At the ML-r2SCAN+U level, SbTiRuO6 [C2/m] shows a Poisson ratio of 0.298.
At the ML-r2SCAN+U level, Ca3Sc2Mo2O12 [P1] shows a Poisson ratio of 0.273.
At the ML-r2SCAN level, Ti2S [Pbcm] shows a Poisson ratio of 0.258.
At the ML-r2SCAN level, Na6Hf8Al2Ga4Pt9 [Pca21] shows a Poisson ratio of 0.314.